Surrogate-model predictions

[ML-predicted r2SCAN+rVV10] I41md NbAs(103)/P63/mcm Ti5Si3(10-10): work of separation = 3.4 J/m²
[ML-predicted r2SCAN+rVV10] Im-3m Li(100)/Fm-3m SrSe(100) (remark: this method failed a lab check: work of separation): work of separation = 0.5 J/m²
[ML-predicted r2SCAN+rVV10] P4/mbm Ta3B2(111)/P63/mcm Nb5N6(0001): work of separation = 2.9 J/m²
[ML-predicted r2SCAN+rVV10] Imma BaPbO3(001)/R-3m RbErS2(10-14): work of separation = 0.9 J/m²